Formula, Functional, Remark, Effective work function [eV]
amorphous SiO2 with a W3N metal gate, ML-DFT-r2SCAN, a learned potential made the glass; this method failed a lab check, 4.2
amorphous Al2O3 with a crystalline Ir3Al metal gate, ML-DFT-r2SCAN, a learned potential made the glass; this method failed a lab check, 4.9
amorphous HfO2 with an Au3Nb metal gate, ML-DFT-r2SCAN, a learned potential made the glass; this method failed a lab check, 4.5
amorphous HfO2 with a MgAu metal gate, ML-DFT-r2SCAN, a learned potential made the glass; this method failed a lab check, 3.5
amorphous ZrO2 with an Ir3Mo metal gate, ML-DFT-r2SCAN, a learned potential made the glass; this method failed a lab check, 4.6
amorphous HfO2 with a Cu3Be metal gate, ML-DFT-r2SCAN, a learned potential made the glass; this method failed a lab check, 3.9
amorphous HfSiO4 with a Nb3Zr metal gate, ML-DFT-r2SCAN, a learned potential made the glass; this method failed a lab check, 4.0
"amorphous Al2O3 with a crystalline IrAlN2 metal gate, with 4.5 O/nm² at the interface", ML-DFT-r2SCAN, a learned potential made the glass; this method failed a lab check, 4.9
amorphous ZrO2 with a ScMg3 metal gate, ML-DFT-r2SCAN, a learned potential made the glass; this method failed a lab check, 3.5
"amorphous Al2O3 with an IrY metal gate, with 4.5 O/nm² at the interface", ML-DFT-r2SCAN, a learned potential made the glass; this method failed a lab check, 3.6
"amorphous Al2O3 with a Ni3Ir metal gate, with 7 O/nm² at the interface", ML-DFT-r2SCAN, a learned potential made the glass; this method failed a lab check, 6.0
"amorphous HfO2 with a crystalline MoNb metal gate, with 4.5 O/nm² at the interface", ML-DFT-r2SCAN, a learned potential made the glass; this method failed a lab check, 4.1